Surrogate-model predictions

1. TmMg (110) covered by CoSi2 (111): ML-predicted r2SCAN+rVV10 work of separation 3.27 J/m2